Surrogate-model predictions

4H-SiC, As at the C position neighboring Au at the Si position / ML-estimated HSE06 / pairing energy for (As$_\text{C}$-Au$_\text{Si}$)$^{-2}$ from As$_\text{C}^{+1}$ + Au$_\text{Si}^{-3}$ (positive if bound) 2.07 eV
diamond-cubic Ge, S substitutional neighboring a Li interstitial defect / surrogate HSE06 / pairing energy for neutral defects (positive if bound) 0.61 eV
monoclinic HfO2 (P21/c), Mg on Hf's site next to Re on Hf's site / surrogate HSE06 / pairing energy for (Mg$_\text{Hf}$-Re$_\text{Hf}$)$^{+3}$ from Mg$_\text{Hf}^{0}$ + Re$_\text{Hf}^{+3}$ (positive if bound) 0.27 eV
wurtzite GaN (P63mc), Cu on Ga's site next to a vacancy of Ga / ML-HSE06 / pairing energy for neutral defects (positive if bound) 1.42 eV
Si-I, Al substitutional neighboring an O substitutional / ML-predicted HSE06 / pairing energy for (Al$_\text{Si}$-O$_\text{Si}$)$^{+1}$ from Al$_\text{Si}^{-1}$ + O$_\text{Si}^{+2}$ (positive if bound) 2.09 eV
monoclinic Ga$_2$O$_3$, Ge at the Ga position neighboring Ni at the Ga position / ML-estimated HSE06 / pairing energy for (Ge$_\text{Ga}$-Ni$_\text{Ga}$)$^{+2}$ from Ge$_\text{Ga}^{+1}$ + Ni$_\text{Ga}^{+1}$ (positive if bound) -0.35 eV
diamond (C), As substitutional neighboring a Ni interstitial defect / estimated HSE06 / pairing energy for Fermi energy at mid-gap (positive if bound) 0.2 eV
wurtzite AlN (No. 186), Hf at the Al position neighboring Nb at the Al position / ML-HSE06 / pairing energy for (Hf$_\text{Al}$-Nb$_\text{Al}$)$^{+1}$ from Hf$_\text{Al}^{+1}$ + Nb$_\text{Al}^{0}$ (positive if bound) 0.54 eV